Machine-learning estimates, not calculations

monoclinic HfO2, interstitial Be next to interstitial F
functional: estimated HSE06
binding energy in the neutral charge state: 3.32 eV

Si-I, Pt_Si substitution paired with interstitial Cu
functional: ML-predicted HSE06
fixed-charge binding energy (q = +1): 0.49 eV

wurtzite GaN, calcium substituting for gallium beside carbon in place of one nitrogen atom
functional: ML-predicted HSE06
defect-pair binding energy for C_N(-1) + Ca_Ga(-1) → C_N–Ca_Ga(-2): -1.16 eV

hexagonal La2O3, single As atom replacing O adjacent to the Mo-on-La substitution
functional: ML-estimated HSE06
binding energy for all-neutral constituents: 2.69 eV